Surrogate-model predictions

Within ML-estimated r2SCAN+rVV10, a RuAl (110)/NiSi (111) stack (remark: this method has passed no lab check, and failed one on pairs that react) is found to have a work of separation of 4.2 J/m².
Within ML-estimated r2SCAN+rVV10, cubic Nb3Sn (100) on cubic Rb2S (110) (remark: this method failed a lab check: work of separation) is found to have a work of separation of 1.2 J/m².
Within ML-estimated r2SCAN+rVV10, cubic Pd13Te3 (100) on CuAu-I-type MnPt (001) is found to have a work of separation of 3.6 J/m².
Within ML-estimated r2SCAN+rVV10, I4/m Ti5Te4(110) on R-3 ZnPtF6(01-12) (remark: this method failed a lab check: work of separation) is found to have a work of separation of 1 J/m².
Within ML-estimated r2SCAN+rVV10, B2 LiTl (100) on orthorhombic Cu2SnTe3 (010) is found to have a work of separation of 1.1 J/m².
a NiAl (110)/N-terminated Ti3AlN (111) stack was studied in ML-estimated r2SCAN+rVV10 (remark: this method has passed no lab check, and failed one on pairs that react), where its work of separation equals 2.8 J/m².
Within ML-estimated r2SCAN+rVV10, I4/m Hf5Te4(100) on Fm-3m KCl(110) (remark: this method failed a lab check: work of separation) is found to have a work of separation of 0.3 J/m².
Within ML-estimated r2SCAN+rVV10, trigonal MgAl2C2 (10-11) on rhombohedral MgCN2 (01-12) is found to have a work of separation of 1 J/m².
cubic Co2MnSi (110) on tetragonal AgLaOS (001) was studied in ML-estimated r2SCAN+rVV10 (remark: this method failed a lab check: work of separation), where its work of separation equals 1.7 J/m².
Within ML-estimated r2SCAN+rVV10, an Al3Sc (111)/Ti-terminated Ti2SC (0001) stack (remark: this method has passed no lab check, and failed one on pairs that react) is found to have a work of separation of 3.5 J/m².
Within ML-estimated r2SCAN+rVV10, monoclinic TiS3 (001) on tetragonal Bi2O2Se (103) is found to have a work of separation of 0.4 J/m².
cubic Ir (110) on hexagonal HfB2 (0001) was studied in ML-estimated r2SCAN+rVV10, where its work of separation equals 6.8 J/m².
Within ML-estimated r2SCAN+rVV10, CuAu-type NbIr (100) on cubic ErSb (100) is found to have a work of separation of 2.8 J/m².
Within ML-estimated r2SCAN+rVV10, rhombohedral As (0001) on tetragonal TiAlN2 (001) [rock salt (100)] is found to have a work of separation of 1.4 J/m².
face-centered cubic Pd (100) on t-HfO2 (001) was studied in ML-estimated r2SCAN+rVV10 (remark: this method failed a lab check: work of separation), where its work of separation equals 1.3 J/m².
Within ML-estimated r2SCAN+rVV10, P4/mmm TiAl(101) on P63/mmc AuSn(0001) is found to have a work of separation of 2.7 J/m².
R-3m LiPb(10-11) on F-43m BN(110) was studied in ML-estimated r2SCAN+rVV10 (remark: this method failed a lab check: work of separation), where its work of separation equals 1.1 J/m².
Within ML-estimated r2SCAN+rVV10, hexagonal MoC (10-11) on hexagonal MoN (11-20) is found to have a work of separation of 4.1 J/m².
oP10-CrB4 (101) on tetragonal Cu2CdSnS4 (001) was studied in ML-estimated r2SCAN+rVV10 (remark: this method failed a lab check: work of separation), where its work of separation equals 1.2 J/m².
Within ML-estimated r2SCAN+rVV10, cubic Ge (100) on tetragonal AgLaOS (102) is found to have a work of separation of 1.3 J/m².
Within ML-estimated r2SCAN+rVV10, hexagonal TiSe (10-10) on cubic SrO (100) (remark: this method failed a lab check: work of separation) is found to have a work of separation of 0.3 J/m².
tetragonal Mo5Ge3 (110) on orthorhombic Ag2BaSnSe4 (001) was studied in ML-estimated r2SCAN+rVV10 (remark: this method failed a lab check: work of separation), where its work of separation equals 1.8 J/m².
Within ML-estimated r2SCAN+rVV10, orthorhombic SnS (100) on rhombohedral KTbS2 (10-14) is found to have a work of separation of 0.5 J/m².
Im-3m Ta(110) on P63/mmc Zr2InN(10-10) was studied in ML-estimated r2SCAN+rVV10, where its work of separation equals 2.1 J/m².
Within ML-estimated r2SCAN+rVV10, cubic ScPd3 (111) on rhombohedral B (10-11) (remark: this method failed a lab check: work of separation) is found to have a work of separation of 3.5 J/m².
a TiAl (101)/PbWO4 (101) stack was studied in ML-estimated r2SCAN+rVV10 (remark: this method failed a lab check: a work of adhesion's change between two substrates), where its work of separation equals 0.9 J/m².
Within ML-estimated r2SCAN+rVV10, cubic TiC (100) on cubic ScAs (100) is found to have a work of separation of 1.1 J/m².
Within ML-estimated r2SCAN+rVV10, Fm-3m Al(111) on Pm-3m MgPd(111) is found to have a work of separation of 3 J/m².
Within ML-estimated r2SCAN+rVV10, cubic TmMg (100) on rhombohedral MoS2 (0001) (remark: this method failed a lab check: work of separation) is found to have a work of separation of 1.9 J/m².
Within ML-estimated r2SCAN+rVV10, I4/mmm Pa(101) on Fd-3m Ge(111) (remark: this method failed a lab check: work of separation) is found to have a work of separation of 2.6 J/m².
tetragonal Sn (101) on cubic TiW (110) [bcc (110)] was studied in ML-estimated r2SCAN+rVV10, where its work of separation equals 3 J/m².
cubic Y2O3 (110) on cubic GaP (110) was studied in ML-estimated r2SCAN+rVV10, where its work of separation equals 1.5 J/m².